Machine-learning estimates, not calculations

Within ML-predicted r2SCAN+rVV10, P-3m1 HfTe2(0001) on top of P42/nmc Nb4O5(201) is found to have a work of separation of 0.7 J/m².

Within ML-predicted r2SCAN+rVV10, I4/mmm TiAl3(101) on top of Pm-3n V3Sb(100) is found to have a work of separation of 3.75 J/m².

Within ML-predicted r2SCAN+rVV10, Fm-3m Co2MnGe(110) on top of P6/mmm ZrB2(0001) is found to have a work of separation of 4.59 J/m².

Within ML-predicted r2SCAN+rVV10, Pm-3m NbIr3(100) on top of I4/mmm In(101) is found to have a work of separation of 3.78 J/m².